Estimated by a model fitted to DFT

- ferroelectric orthorhombic HfO2, interstitial Be beside substitutional Ti on the Hf sublattice: estimated HSE06 binding energy (positive if they attract) (between neutral defects) 1.26 eV
- wurtzite GaN, Li in place of one Ga atom beside a Br_N substitution: surrogate HSE06 (remark: shallow levels aren't counted) ε(+1/0) − E_V 0.42 eV